Machine-learned estimates follow: all values approximate what the named method would give, and none is a calculation or measurement. Some random noise has been added.

For the pair binding energy (positive means attraction) for neutral defects of the Se-Ru pair (SeGe–RuGe) in zinc blende SiGe (F4̄3m, alloy with ordered site occupancy), ML-estimated HSE06 yields 1.7 eV.
The binding energy of the complex (isolated defects minus complex) for neutral defects for the In_Ge–Au_i center in zinc blende Si0.5Ge0.5 (an ordered alloy), according to ML-estimated HSE06, is about 1.20 eV.
The dopant segregation energy (best interface site relative to the semiconductor interior, negative if the interface is preferred) that ML-estimated r²SCAN assigns to the amorphous Tb₂O₃/Si(001) heterointerface hosting a single Ni interstitial (remark: an idealized interface; a learned potential made the glass) is -0.2 eV.
Going by ML-estimated r²SCAN, the segregation energy for the Li_i defect at the interface of HfB₂ on Si(001) (remark: an idealized interface) should be about -0.34 eV.
According to ML-estimated r²SCAN, the relaxed work of adhesion for Bi(0001) on MoN-terminated δ-MoN-type MoN(112̄0) with Cl at an areal density of 3.6 nm^-2 trapped beneath the film (remark: not checked against measurements) equals 0.19 J/m².
The segregation energy (minimum dopant energy over interface sites minus its energy within the semiconductor) for a single Zn atom replacing Si at an interface site in the V₅Si₃/SiGe(110) stack (remark: an idealized interface), according to ML-estimated r²SCAN, is -1.4 eV.
Here the segregation energy (final minus initial energy as the dopant leaves the semiconductor interior for the best interface site) for substitutional B at the interface of Au on Ge(111) (remark: an idealized interface) is given by ML-estimated r²SCAN as 0.3 eV.
We report the ML-estimated r²SCAN segregation energy per atom (most stable interface position minus a position inside the semiconductor) for an interstitial Au atom at an interface site in the YB₂/Si(111) stack (remark: an idealized interface) as -1.7 eV.
The ML-estimated r²SCAN segregation energy (best interface site versus semiconductor bulk, negative values favour pile-up) for a substitutional P atom at the buried interface of PdGa₅-covered Si(110) (remark: an idealized interface) is about -1.1 eV.
